# A fitted model's guesses for materials that may not exist

Formula, Space group, Case, Theory, Remark, Result
Cd4OS3, Pmn21, -, ML-r2SCAN+rVV10, -, bulk modulus B0 71 GPa
LaAgTe₂, P2/m, -, ML-r2SCAN+rVV10, -, shear modulus G 16 GPa
BaMgFe₆O₁₁, R-3m, -, ML-hybrid DFT (HSE06), -, estimated bandgap energy 2.9 eV
amorphous Hf53Zr23Ge19Nb5 oxide, -, -, ML-DFT (r2SCAN), a learned potential made the glass, low-frequency dielectric constant 18
Ti₂Se₃, C2/m, "Ti_Se–Se_Ti double antisite, charge: 0", ML-DFT (r2SCAN), -, swap energy ΔE_swap for two nearby atoms 6.8 eV
Ca₄MnO₅, I4/m, -, ML-DFT (r2SCAN), -, ion-clamped dielectric constant (r²SCAN) 3.8
sodium iodate, I4cm, -, ML-DFT (r2SCAN), -, estimated bandgap energy 3.9 eV
Ir3Co on amorphous ZrO2, -, -, ML-DFT (r2SCAN), a learned potential made the glass, work of separation W_sep without relaxation 2.0 J/m^2
amorphous Se37Ti37Y26 oxide, -, -, an ML model of a learned potential, -, density (d) 4.3 g/cm³
Rh2Ge, I4/mmm, (107) surface, ML-DFT-PBEsol, -, E_surf 1.9 J/m^2
Ca₃SnS₄, P4/mmm, (1 0 4) slab, ML-r2SCAN+rVV10, -, E_surf 0.6 J/m^2
trihafnium tetranitride, Fd-3m, -, ML-hybrid DFT (HSE06), -, ε∞ 7.3
cadmium(II) telluride, F-43m, I substituting for Te (I_{Te}), ML-hybrid DFT (HSE06), further charges may be stable, ε(+1/0) − Ev 1.6 eV
"P63/mmc Be(0001) on Pna21 CdP2(100), fit 2", -, -, ML-r2SCAN+rVV10 with HSE06 band edges, this method failed a lab check, n-type SBH 1.1 eV
Cd₃MgSe₄, P-43m, evaluated at temperature T = 300 K, ML-r2SCAN+rVV10, -, lattice thermal conductivity κ_pure of isotopically pure material 5 W m-1 K-1
AlGaAs₂ (001) (P-4m2) [zincblende (100)] covered by K₂SiF₆ (111) (Fm-3m), -, -, ML-r2SCAN+rVV10, this method failed a lab check, ideal work of separation (W_sep) 0.2 J/m^2